Predictions of a model fitted to DFT for real and hypothetical materials (not first-principles results).

* CeI2LaO2 in P4mm: ML-r2SCAN+rVV10 density 6.24 g/cm³
* silver scandium sulfide (AgSc6S4) in Cmcm: ML-r2SCAN+rVV10 reflectance (650 nm) 58.5 %
* Eu2AgGe6Pt in P-3m1: ML-r2SCAN meta-GGA formation energy with spin-orbit coupling -0.45 eV/atom
* Ca2ZnSi2 in C2/m: ML-r2SCAN meta-GGA unscreened plasma energy of free electrons 1.96 eV
* O7PdSSe in P-421c, at 300 K: ML-r2SCAN meta-GGA lattice thermal conductivity (c) 2.38 W/(m K)
* strontium lanthanum zinc silicide (Sr2LaZn4Si3) in P-4m2: ML-r2SCAN meta-GGA interband ε2 (2 eV) 17.9
* strontium gold oxide (SrAuO11) in C2/m: ML-r2SCAN meta-GGA highest plasma frequency 1.20 eV
* Mg-Rh-Ga compound Mg2Rh2Ga in P4/mbm: ML-r2SCAN meta-GGA states at the Fermi level 0.213 per eV per atom
* Zr-Pd-Ga compound ZrPdGa in P63/mmc: ML-r2SCAN meta-GGA resistivity times mean free path along best axis 7.4 ×10⁻¹⁶ Ω m²
* Ti-Rh-Pt compound TiRhPt2 in P4/mmm: ML-r2SCAN meta-GGA Poisson ratio 0.279
* magnesium iridium germanide (MgIrGe) in P213: ML-r2SCAN meta-GGA sunlight absorbed by an opaque piece 48.7 %
* Hf-Cu-In compound Hf3Cu2In3 in P-62m: ML-r2SCAN meta-GGA cohesive energy with spin-orbit coupling 4.29 eV/atom
* Sr-In-Ga compound SrInGa2 in Pnma: ML-r2SCAN meta-GGA unscreened plasma energy of free electrons 3.42 eV
* Hf-Co-Ru-Ir compound HfCoRuIr in Pmmm: ML-r2SCAN meta-GGA interband ε2 (2 eV) 23.5
* Br7Er3S in Pbam: ML-r2SCAN+U+rVV10 hole mass (along c) 2.16 m_e
* Ni3O4 in Pmma: ML-r2SCAN+U shifted to the HSE06 gap birefringence at long wavelengths 0.29